Sr<sub>0.5</sub>Pb<sub>0.5</sub>Zr<sub>0.5</sub>Hf<sub>0.5</sub>O<sub>3</sub>/LaAl<sub>0.5</sub>Y<sub>0.5</sub>O<sub>3</sub>, strained to SrTiO<sub>3</sub> (001) by an ML model of a dielectric-dependent hybrid + spin-orbit coupling (remark: this method failed a lab check) -> hole barrier from the first layer into the second 0.92 eV